Approximate values: calculated results with some random noise added.

The segregation energy from bulk Si for the Ge/Si(110) heterojunction with P on an interfacial Ge or Si site (1.59×10¹⁴ per cm²), according to approximate HSE06 hybrid DFT, is 0.08 eV.
In approximate r2SCAN meta-GGA, the energy to transfer the dopant from the GaAs interior to the interface associated with the Al0.5Ga0.5As/GaAs(001) heterojunction with an interfacial Cu interstitial (1.56×10¹⁴ per cm²) is about -0.20 eV.
The approximate r2SCAN meta-GGA value of the energy to transfer the dopant from the In0.5Ga0.5As interior to the interface for interfacial C occupying As or P lattice sites in the In0.5Ga0.5As/InP(001) heterostructure (1.43×10¹⁴ per cm²) is about 0.09 eV.
The short answer is that the approximate HSE06 hybrid DFT energy to transfer the dopant from the In0.5Al0.5P interior to the interface for substitutional Si on the Al, Ga or In site at the In0.5Al0.5P/In0.5Ga0.5P(001) heterointerface (1.55×10¹⁴ per cm²) is about -0.19 eV.
The predicted energy to transfer the dopant from the Al0.25Ga0.75As interior to the interface for Se in place of As at the interface of Al0.25Ga0.75As on GaAs(001) (1.56×10¹⁴ per cm²), using approximate r2SCAN meta-GGA, is 0.0 eV.
